Learned estimates of DFT results for real and hypothetical materials.

Calculations on K24 Mo11 O45 (P1, #1) with ML-r2SCAN+U and HSE06 yield an electronic permittivity of 2.5.
Calculations on a native potassium interstitial in Co1 In1 K1 Ni3 O8 (Immm, #71) with ML-r2SCAN with HSE06 band edges (remark: further charges may be stable) yield a transition level above valence band (+1/0) of 1.6 eV.